Y2Cu5Bi in Imm2
functional: ML-r2SCAN
rigidity modulus: 31.4 GPa

palladium oxide PdO₂ in P4₂/mnm, No. 136, interchange of one O atom and one Pd atom, charge: 0
functional: ML-r2SCAN
ΔE for site exchange of a nearby atom pair: 6.75 eV

PrRhIn4 in Cmcm, (130) surface
functional: an ML model of the study of adsorption in HSE06 (starting from r²SCAN's structures)
DFT-HSE06 adsorption energy of atomic sulfur: -1.81 eV

Pb12Pd11NpO35F in Fmm2
functional: ML-HSEsol
estimated band gap: 1.11 eV

Pd-Rh compound PdRh₃ in Pmmn, No. 59, (100) face
functional: ML-r2SCAN
surface formation energy: 2.05 J m⁻²

cesium holmium cadmium telluride CsHoCdTe₃ in Cmcm, No. 63, (110) face, from the bulk band edges
functional: ML-r²SCAN+rVV10
remark: 4f levels left out
ionization energy: 4.00 eV

zinc indium selenide ZnIn₄Se₅ in P-3m1, No. 164, Ga on the In site (GaIn)
functional: ML-DD-RSH-CAM
remark: further charges may be stable
(0/−1) thermodynamic transition level above the valence band edge: 1.66 eV

Ga(010) coating on RhSi(110) (FeSi type)
functional: ML-r²SCAN+rVV10
remark: this method failed a lab check
work of separation W_sep: 2.16 J m⁻²

SiMoO(PO₄)₂ in P4/ncc, No. 130
functional: ML-r²SCAN+U
remark: without LO-TO splitting
ω_max(Γ): 1311 cm^-1

Ga₀.₇₅In₀.₂₅P/In₀.₁₂₅Al₀.₃₁₂₅Ga₀.₅₆₂₅As₀.₈₁₂₅P₀.₁₈₇₅ heterojunction grown on AlP(001)
functional: ML-HSE06+SOC
remark: this method failed a lab check
Ev(first layer) - Ev(second layer): -0.36 eV

rhombohedral MgB₉N(0001)/cubic ZrO₂(111) junction
functional: ML-r²SCAN+rVV10 with HSE06 band edges
Ev(film) - Ev(substrate): 2.51 eV

magnesium tin fluoride MgSnF₄ in C2, No. 5, (100) face
functional: ML-r²SCAN+rVV10
surface formation energy: 0.34 J m⁻²

Cs-Au-In compound CsAu₂In₅ in Immm, No. 71, (130) face
functional: ML-r2SCAN
work function: 3.42 eV

RbLiGaSbH₂ in Pmmn, No. 59
functional: ML-r²SCAN+rVV10
hole eff. mass: 0.50 m₀

Ge₀.₈₄₃₇₅Si₀.₁₅₆₂₅/Ge₀.₁₂₅Si₀.₈₇₅ heterojunction grown on Ge(001)
functional: ML-HSE06+SOC
remark: this method failed a lab check
Ev(first layer) - Ev(second layer): 0.35 eV

GaN(0001) with an Ag₃Sb overlayer
functional: ML-r2SCAN
interface energy per unit area: 1.39 J m⁻²